Approximate values from a learned model for real and hypothetical materials (not calculations)

[ML-r2SCAN+rVV10 with HSE06 band edges] Fm-3m Cu(100) on F-43m InSb(110), fit 2 (remark: this method failed a lab check): n-SBH = -0.22 eV